Estimates, from a fitted model

Columns: ML-estimated energy gap [electronvolts]; ML-estimated ε_∞
Mo0.7Te0.3O3 is 2.70, 5.1
In4AlSb5 is 0.55, 13.6
Ba0.1O3Pb0.9Ti is 3.61, 5.9
Te0.86Se0.14 (space group P3221) is 0.55, 21.3
H4MnO4 is 2.47, 3.91
Cd0.9Ca0.1S is 2.56, 5.1
Bi2LaSe3 is 0.25, 18.0
Sr0.93Ba0.07Cu2O2 is 3.28, 5.00